Machine-learning estimates, not calculations

surrogate HSE06 predicts that Ge on Ga's site next to interstitial K in wurtzite GaN (P63mc) has a binding energy (positive if they attract) (Ge_Ga(+1) + K_i(+1) + 2 e⁻ → Ge_Ga–K_i(0)) of -0.34 eV.
ML-HSE06 predicts that As on N's site next to interstitial N in wurtzite AlN (P63mc) has a binding energy (positive if they attract) (As_N(+1) + N_i(+1) → As_N–N_i(+2)) of 1.16 eV.
ML-HSE06 gives a defect pair of a substitutional gallium impurity at the silicon site and a substitutional germanium impurity at the carbon site in 4H-silicon carbide (P6<sub>3</sub>mc, No. 186) a binding energy (positive if they attract) (Ga_Si(-1) + Ge_C(0) → Ga_Si–Ge_C(-1)) of -0.2 eV.
estimated HSE06 predicts that C on Si's site next to P on Si's site in Si2N2O (Cmc21) has a binding energy (positive if they attract) (C_Si(-2) + P_Si(-3) → C_Si–P_Si(-5)) of -1 eV.
estimated HSE06 predicts that a defect pair of a substitutional nitrogen impurity at the germanium site and an interstitial nitrogen atom in zinc-blende SiGe (an ordered alloy) has a binding energy (positive if they attract) (N_Ge(0) + N_i(0) → N_Ge–N_i(0)) of 1.88 eV.
ML-HSE06 gives a defect pair of a substitutional indium impurity at the gallium site and a substitutional strontium impurity at the gallium site in monoclinic gallium oxide a binding energy (positive if they attract) (In_Ga(0) + Sr_Ga(-1) → In_Ga–Sr_Ga(-1)) of -0.04 eV.
ML-predicted HSE06 predicts that a defect pair of a substitutional silver impurity at the indium site and a substitutional carbon impurity at the phosphorus site in ZB indium phosphide has a binding energy (positive if they attract) (Ag_In(0) + C_P(-1) → Ag_In–C_P(-1)) of 0.18 eV.
estimated HSE06 predicts that a defect pair of a substitutional iron impurity at the silicon site and an interstitial fluorine atom in alpha-quartz silica (P3<sub>2</sub>21, No. 154) has a binding energy (positive if they attract) (Fe_Si(-1) + F_i(-1) → Fe_Si–F_i(-2)) of -0.86 eV.
ML-predicted HSE06 predicts that a defect pair of a substitutional calcium impurity at the lanthanum site and a substitutional tungsten impurity at the lanthanum site in rhombohedral lanthanum aluminate has a binding energy (positive if they attract) (Fermi level at mid-gap) of 0.36 eV.
surrogate HSE06 predicts that a defect pair of a substitutional gallium impurity at the yttrium site and a substitutional lithium impurity at the yttrium site in cubic yttrium oxide (Ia-3, No. 206) has a binding energy (positive if they attract) (Ga_Y(-2) + Li_Y(-2) → Ga_Y–Li_Y(-4)) of -0.75 eV.
ML-HSE06 gives a defect pair of a substitutional beryllium impurity at the aluminum site and an interstitial chromium atom in theta-alumina a binding energy (positive if they attract) (Be_Al(-1) + Cr_i(+2) → Be_Al–Cr_i(+1)) of 2.03 eV.
surrogate HSE06 gives a defect pair of a substitutional carbon impurity at the oxygen site and a substitutional calcium impurity at the germanium site in rutile germanium dioxide (P4<sub>2</sub>/mnm, No. 136) a binding energy (positive if they attract) (C_O(+4) + Ca_Ge(-2) → C_O–Ca_Ge(+2)) of 4.39 eV.
ML-HSE06 gives a defect pair of a substitutional silver atom and a lattice vacancy in silicon-I a binding energy (positive if they attract) (Ag_Si(0) + v_Si(-1) → Ag_Si–v_Si(-1)) of 3.33 eV.
surrogate HSE06 predicts that a defect pair of a substitutional cadmium impurity at the cerium site and a substitutional phosphorus impurity at the oxygen site in fluorite ceria has a binding energy (positive if they attract) (Cd_Ce(0) + P_O(+7) → Cd_Ce–P_O(+7)) of 1.61 eV.
ML-estimated HSE06 predicts that a defect pair of a substitutional copper impurity at the hafnium site and a silicon vacancy in hafnium silicate (I4<sub>1</sub>/amd, No. 141) has a binding energy (positive if they attract) (Fermi level at mid-gap) of -1.48 eV.
estimated HSE06 predicts that a defect pair of a substitutional carbon impurity at the zinc site and a zinc vacancy in zincite (zinc oxide) has a binding energy (positive if they attract) (C_Zn(+2) + v_Zn(-1) → C_Zn–v_Zn(+1)) of 2.09 eV.
ML-estimated HSE06 gives Nb on Zr's site next to Ta on Zr's site in monoclinic ZrO2 (P21/c) a binding energy (positive if they attract) (Fermi level at mid-gap) of -0.1 eV.
ML-estimated HSE06 gives a defect pair of a substitutional indium impurity at the gallium site and a substitutional nickel impurity at the gallium site in zinc-blende gallium phosphide (F-43m, No. 216) a binding energy (positive if they attract) (In_Ga(0) + Ni_Ga(0) → In_Ga–Ni_Ga(0)) of 0.03 eV.
ML-HSE06 predicts that a defect pair of a substitutional germanium impurity at the lanthanum site and a substitutional sulfur impurity at the oxygen site in A-type lanthanum oxide has a binding energy (positive if they attract) (Ge_La(+1) + S_O(+4) → Ge_La–S_O(+5)) of 1.34 eV.
estimated HSE06 predicts that a defect pair of a substitutional oxygen atom and an interstitial beryllium atom in diamond (carbon) has a binding energy (positive if they attract) (O_C(0) + Be_i(0) → O_C–Be_i(0)) of 3.77 eV.
ML-HSE06 gives B on Ga's site next to K on Ga's site in zinc-blende GaAs (F-43m) a binding energy (positive if they attract) (B_Ga(0) + K_Ga(-2) → B_Ga–K_Ga(-2)) of 0.4 eV.
surrogate HSE06 predicts that a defect pair of a substitutional phosphorus impurity at the fluorine site and an interstitial vanadium atom in calcium fluoride (Fm-3m, No. 225) has a binding energy (positive if they attract) (P_F(+5) + vanadium_i(+2) → P_F–vanadium_i(+7)) of -1.82 eV.
ML-HSE06 predicts that a defect pair of a substitutional beryllium impurity at the indium site and an oxygen vacancy in bixbyite indium oxide (Ia-3, No. 206) has a binding energy (positive if they attract) (Be_In(-1) + v_O(+2) → Be_In–v_O(+1)) of 1.74 eV.
ML-estimated HSE06 predicts that Ti on Hf's site next to interstitial vanadium (V, which isn't a vacancy) in monoclinic HfO2 (P21/c) has a binding energy (positive if they attract) (Ti_Hf(0) + vanadium_i(+1) → Ti_Hf–vanadium_i(+1)) of 0.76 eV.